rhombohedral BaZn2V2O8 (R-3, rhombohedral), at 300 K / ML-r2SCAN meta-GGA / kL (no isotope scattering) 2.22 W m⁻¹ K⁻¹
triclinic PaTaAu2O8 (P-1, triclinic), at 300 K / ML-r2SCAN meta-GGA / kL (no isotope scattering) 7.8 W m⁻¹ K⁻¹
monoclinic ordered AgInTe0.5S1.5 (C2, monoclinic) / ML-r2SCAN meta-GGA / direction-averaged phonon thermal conductivity of the isotopically pure crystal at 300 K from the Boltzmann transport equation with r2SCAN 0.68 W m⁻¹ K⁻¹
monoclinic Y2Te5 (C2/m, monoclinic), at 300 K / ML-r2SCAN+rVV10 / kL (no isotope scattering) 2.11 W m⁻¹ K⁻¹
monoclinic La2MgSiO6 (P21/c, monoclinic) / ML-r2SCAN meta-GGA / direction-averaged phonon thermal conductivity of the isotopically pure crystal at 300 K from the Boltzmann transport equation with r2SCAN 5.1 W m⁻¹ K⁻¹
tetragonal LiTlCuInS4 (I-4, tetragonal) / ML-r2SCAN meta-GGA / direction-averaged phonon thermal conductivity of the isotopically pure crystal at 300 K from the Boltzmann transport equation with r2SCAN 5.0 W m⁻¹ K⁻¹
rhombohedral CaYAsSe (R3m, rhombohedral), at 300 K / ML-r2SCAN+rVV10 / kL (no isotope scattering) 10.3 W m⁻¹ K⁻¹
tetragonal Cu2CoSiSe4 (I-42m, tetragonal), at 300 K / ML-r2SCAN meta-GGA / kL (no isotope scattering) 6.9 W m⁻¹ K⁻¹
orthorhombic MgGe2V2O8 (Amm2, orthorhombic), at 300 K / ML-r2SCAN+U / kL (no isotope scattering) 9.2 W m⁻¹ K⁻¹
triclinic gallium orthoarsenate (GaAsO4) (P-1, triclinic) / ML-r2SCAN meta-GGA / direction-averaged phonon thermal conductivity of the isotopically pure crystal at 300 K from the Boltzmann transport equation with r2SCAN 6.3 W m⁻¹ K⁻¹
CaBi2O4 (C2/m), at 300 K / ML-r2SCAN+rVV10 / kL (no isotope scattering) 4.2 W m⁻¹ K⁻¹
tetragonal CaMgBr4 (I41/a, tetragonal) / ML-r2SCAN+rVV10 / direction-averaged phonon thermal conductivity of the isotopically pure crystal at 300 K from the Boltzmann transport equation with r2SCAN 0.73 W m⁻¹ K⁻¹